ML estimates for materials that may not exist (not first-principles results):

LaSc0.25Al0.75O3/KNb0.5Ta0.5O3 heterojunction (substrate: Ba0.5Sr0.5TiO3(001))
functional: an ML model of a dielectric-dependent hybrid+SOC
remark: this method failed a lab check
hole barrier from LaAl0.75Sc0.25O3 into KTa0.5Nb0.5O3: 0.04 eV

PbGe0.75Zr0.25O3/Sr0.5Pb0.5Sn0.75Ge0.25O3 heterojunction (substrate: SrTiO3(001))
functional: an ML model of a dielectric-dependent hybrid+SOC
remark: this method failed a lab check
hole barrier from PbZr0.25Ge0.75O3 into Sr0.5Pb0.5Sn0.75Ge0.25O3: 0.21 eV

SrZrO3/Ba0.5Sr0.5Hf0.25Ti0.75O3 heterojunction (substrate: Ba0.5Sr0.5TiO3(001))
functional: an ML model of a dielectric-dependent hybrid+SOC
remark: this method failed a lab check
hole barrier from SrZrO3 into Ba0.5Sr0.5Hf0.25Ti0.75O3: -0.60 eV

KNb0.25Ta0.75O3/BaSn0.25Hf0.75O3 heterojunction (substrate: NdScO3(001))
functional: an ML model of a dielectric-dependent hybrid+SOC
remark: this method failed a lab check
hole barrier from KTa0.75Nb0.25O3 into BaHf0.75Sn0.25O3: 0.35 eV

Sr0.5Ba0.5ZrO3/LaY0.5Al0.5O3 heterojunction (substrate: Ba0.5Sr0.5HfO3(001))
functional: an ML model of a dielectric-dependent hybrid+SOC
remark: this method failed a lab check
hole barrier from Ba0.5Sr0.5ZrO3 into LaAl0.5Y0.5O3: -0.45 eV

KTa0.5Nb0.5O3/YGa0.75Lu0.25O3 on SrTiO3(001)
functional: an ML model of a dielectric-dependent hybrid+SOC
remark: this method failed a lab check
hole barrier from KTa0.5Nb0.5O3 into YGa0.75Lu0.25O3: -0.09 eV

Pb0.5Sr0.5TiO3/KNbO3 heterojunction (substrate: KNbO3(001))
functional: an ML model of a dielectric-dependent hybrid+SOC
remark: this method failed a lab check
hole barrier from Sr0.5Pb0.5TiO3 into KNbO3: 0.85 eV

β-Al1.25In0.5Ga0.25O3/β-Al0.25In0.25Ga1.5O3 heterojunction (substrate: β-AlIn0.25Ga0.75O3(010))
functional: an ML model of a dielectric-dependent hybrid+SOC
remark: this method failed a lab check
hole barrier from β-Al1.25In0.5Ga0.25O3 into β-Al0.25In0.25Ga1.5O3: -0.15 eV

LaY0.75Ga0.25O3/Y0.5La0.5ScO3 heterojunction (substrate: PrScO3(001))
functional: an ML model of a dielectric-dependent hybrid+SOC
remark: this method failed a lab check
hole barrier from LaGa0.25Y0.75O3 into La0.5Y0.5ScO3: -0.01 eV

YIn0.75Al0.25O3/SrSnO3 heterojunction (substrate: K0.5Na0.5Nb0.5Sb0.5O3(001))
functional: an ML model of a dielectric-dependent hybrid+SOC
remark: this method failed a lab check
hole barrier from YAl0.25In0.75O3 into SrSnO3: 0.90 eV

LaSc0.25Ga0.75O3/NaSb0.5Nb0.5O3 heterojunction (substrate: BaTiO3(001))
functional: an ML model of a dielectric-dependent hybrid+SOC
remark: this method failed a lab check
hole barrier from LaGa0.75Sc0.25O3 into NaNb0.5Sb0.5O3: 0.23 eV

PbHfO3/SrZrO3 heterojunction (substrate: BaSnO3(001))
functional: an ML model of a dielectric-dependent hybrid+SOC
remark: this method failed a lab check
hole barrier from PbHfO3 into SrZrO3: 1.21 eV

β-Al2O3/β-Ga1.25Al0.75O3 heterojunction (substrate: β-Ga2O3(010))
functional: an ML model of a dielectric-dependent hybrid+SOC
remark: this method failed a lab check
hole barrier from β-Al2O3 into β-Al0.75Ga1.25O3: -0.14 eV

BaSn0.25Ti0.75O3/YSc0.25In0.75O3 on NdGaO3(001)
functional: an ML model of a dielectric-dependent hybrid+SOC
remark: this method failed a lab check
hole barrier from BaSn0.25Ti0.75O3 into YSc0.25In0.75O3: -0.13 eV

PbSnO3/Sr0.5Pb0.5SnO3 on CaZrO3(001)
functional: an ML model of a dielectric-dependent hybrid+SOC
remark: this method failed a lab check
hole barrier from PbSnO3 into Sr0.5Pb0.5SnO3: 0.09 eV

Pb0.5Sr0.5HfO3/YScO3 heterojunction (substrate: KTa0.5Nb0.5O3(001))
functional: an ML model of a dielectric-dependent hybrid+SOC
remark: this method failed a lab check
hole barrier from Sr0.5Pb0.5HfO3 into YScO3: 0.65 eV

CaSn0.5Ti0.5O3/YAl0.25In0.75O3 on K0.5Ag0.5TaO3(001)
functional: an ML model of a dielectric-dependent hybrid+SOC
remark: this method failed a lab check
hole barrier from CaSn0.5Ti0.5O3 into YAl0.25In0.75O3: -0.51 eV

β-AlGaO3/β-Al0.75Ga1.25O3 on β-Al0.75In0.5Ga0.75O3(−201)
functional: an ML model of a dielectric-dependent hybrid+SOC
remark: this method failed a lab check
hole barrier from β-AlGaO3 into β-Al0.75Ga1.25O3: -0.07 eV

BaZrO3/NaNbO3 on BiInO3(001)
functional: an ML model of a dielectric-dependent hybrid+SOC
remark: this method failed a lab check
hole barrier from BaZrO3 into NaNbO3: -0.57 eV

LaLuO3/LaScO3 heterojunction (substrate: SrHf0.75Ti0.25O3(001))
functional: an ML model of a dielectric-dependent hybrid+SOC
remark: this method failed a lab check
hole barrier from LaLuO3 into LaScO3: 0.38 eV

AgNbO3/YScO3 heterojunction (substrate: KTaO3(001))
functional: an ML model of a dielectric-dependent hybrid+SOC
remark: this method failed a lab check
hole barrier from AgNbO3 into YScO3: 0.85 eV

KTaO3/KTa0.25Sb0.75O3 on LaScO3(001)
functional: an ML model of a dielectric-dependent hybrid+SOC
remark: this method failed a lab check
hole barrier from KTaO3 into KTa0.25Sb0.75O3: 0.20 eV

Sr0.5Pb0.5Zr0.25Sn0.75O3/Pb0.5Sr0.5ZrO3 heterojunction (substrate: LaScO3(001))
functional: an ML model of a dielectric-dependent hybrid+SOC
remark: this method failed a lab check
hole barrier from Sr0.5Pb0.5Zr0.25Sn0.75O3 into Sr0.5Pb0.5ZrO3: -0.37 eV

KTaO3/LaY0.5Al0.5O3 heterojunction (substrate: KSbO3(001))
functional: an ML model of a dielectric-dependent hybrid+SOC
remark: this method failed a lab check
hole barrier from KTaO3 into LaAl0.5Y0.5O3: -0.05 eV

PbSnO3/PbTiO3 heterojunction (substrate: LaScO3(001))
functional: an ML model of a dielectric-dependent hybrid+SOC
remark: this method failed a lab check
hole barrier from PbSnO3 into PbTiO3: -0.53 eV

β-Ga1.75In0.25O3/β-Al1.25In0.25Ga0.5O3 heterojunction (substrate: β-Al0.75Ga1.25O3(010))
functional: an ML model of a dielectric-dependent hybrid+SOC
remark: this method failed a lab check
hole barrier from β-In0.25Ga1.75O3 into β-Al1.25In0.25Ga0.5O3: 0.13 eV

β-Al0.5Ga1.5O3/β-Al1.25Ga0.75O3 on β-Al0.75Ga1.25O3(010)
functional: an ML model of a dielectric-dependent hybrid+SOC
remark: this method failed a lab check
hole barrier from β-Al0.5Ga1.5O3 into β-Al1.25Ga0.75O3: 0.14 eV

β-Al0.5In0.5GaO3/β-AlIn0.5Ga0.5O3 on β-Ga2O3(010)
functional: an ML model of a dielectric-dependent hybrid+SOC
remark: this method failed a lab check
hole barrier from β-Al0.5In0.5GaO3 into β-AlIn0.5Ga0.5O3: 0.26 eV

AgNbO3/KNbO3 heterojunction (substrate: LSAT(001))
functional: an ML model of a dielectric-dependent hybrid+SOC
remark: this method failed a lab check
hole barrier from AgNbO3 into KNbO3: 1.02 eV

BiScO3/Sr0.5Ba0.5TiO3 heterojunction (substrate: BiAl0.75Ga0.25O3(001))
functional: an ML model of a dielectric-dependent hybrid+SOC
remark: this method failed a lab check
hole barrier from BiScO3 into Ba0.5Sr0.5TiO3: 0.93 eV

SrHf0.25Ti0.75O3/CaZr0.75Ti0.25O3 on BaHf0.75Sn0.25O3(001)
functional: an ML model of a dielectric-dependent hybrid+SOC
remark: this method failed a lab check
hole barrier from SrHf0.25Ti0.75O3 into CaZr0.75Ti0.25O3: 0.50 eV

β-Ga1.5Al0.5O3/β-Ga0.75Al1.25O3 heterojunction (substrate: β-AlIn0.25Ga0.75O3(−201))
functional: an ML model of a dielectric-dependent hybrid+SOC
remark: this method failed a lab check
hole barrier from β-Al0.5Ga1.5O3 into β-Al1.25Ga0.75O3: 0.25 eV